Learned estimates of DFT results (not calculations):

Calculations on RbAgSe4 [P212121, no. 19] with ML-r2SCAN+rVV10 yield a hole effective mass of 2.44 mₑ. Calculations on K2Pd(CO)4 [P21/c, no. 14] with ML-DFT-r2SCAN yield a hole effective mass of 8.2 mₑ. Calculations on Rb2GeN2 [C2/m, no. 12] with ML-DFT-r2SCAN yield a hole effective mass of 3.3 mₑ. Calculations on Li2BeF4 [Pnma] with ML-DFT-r2SCAN yield a hole effective mass of 8.1 mₑ. With ML-r2SCAN+rVV10, we obtain for RbCdInSe3 [C2/c, no. 15] a hole effective mass of 1.01 mₑ. Calculations on Sc2CdS4 [P-3m1] with ML-DFT-r2SCAN yield a hole effective mass of 1.00 mₑ. Calculations on Ca2ZnAsP [P42/mbc, no. 135] with ML-DFT-r2SCAN yield a hole effective mass of 0.44 mₑ. With ML-DFT-r2SCAN, we obtain for NaLi2AcSb2 [Cm, no. 8] a hole effective mass of 0.41 mₑ. Calculations on W2Re3O2N8H5 [Cm, no. 8] with ML-r2SCAN+rVV10 yield a hole effective mass of 0.82 mₑ. With ML-r2SCAN+U, we obtain for ScAlF5 [Cmce, no. 64] a hole effective mass of 5.6 mₑ. With ML-r2SCAN+rVV10, we obtain for Hf3ZrH12Cl4 [P-31c] a hole effective mass of 0.46 mₑ. With ML-r2SCAN+rVV10, we obtain for CaBi2O(BO3)2 [P63/m, no. 176] a hole effective mass of 1.37 mₑ. Calculations on RbTlI2 [R-3m] with ML-r2SCAN+rVV10 yield a hole effective mass of 1.65 mₑ. Calculations on NiThRuO6 [P42nm, no. 102] with ML-r2SCAN+U yield a hole effective mass of 5.3 mₑ. With ML-r2SCAN+rVV10, we obtain for ordered Cs0.2Rb0.8Br [Immm, no. 71] a hole effective mass of 2.88 mₑ. With ML-DFT-r2SCAN, we obtain for K2TiSi3O9·H2O [P212121, no. 19] a hole effective mass of 15.4 mₑ. With ML-DFT-r2SCAN, we obtain for Ge9O3N10 [Pnma, no. 62] a hole effective mass of 3.06 mₑ. With ML-r2SCAN+rVV10, we obtain for Cr4SnGeSe10 [C2] a hole effective mass of 1.51 mₑ. With ML-r2SCAN+rVV10, we obtain for Al2Te2Se [Imm2, no. 44] a hole effective mass of 0.85 mₑ. Calculations on In4SnTe4 [I-43m, no. 217] with ML-r2SCAN+rVV10 yield a hole effective mass of 0.83 mₑ. With ML-r2SCAN+U, we obtain for AlCr2GaB2F18 [P-1, no. 2] a hole effective mass of 37 mₑ. Calculations on BeScAlTiO6 [Pna21] with ML-DFT-r2SCAN yield a hole effective mass of 4.2 mₑ. With ML-DFT-r2SCAN, we obtain for LiY2CuSe4 [P-1, no. 2] a hole effective mass of 0.89 mₑ. Calculations on P15H16N4O4 [C2221] with ML-r2SCAN+rVV10 yield a hole effective mass of 4.4 mₑ.